La2EuIrO6 [P-1] was studied in ML-r²SCAN+U, where its enthalpy of formation equals -2.9 eV atom⁻¹.
VIn₂Ru₅Rh₂ [P4/mmm] was studied in ML-r2SCAN, where its enthalpy of formation equals -0.1 eV atom⁻¹.
Within ML-vdW-DF3-opt2, TiTe₅ [Cmcm] is found to have an enthalpy of formation of -0.4 eV atom⁻¹.
BaGe₂As₂ [Pmmm] was studied in ML-r²SCAN+rVV10, where its enthalpy of formation equals -0.6 eV atom⁻¹.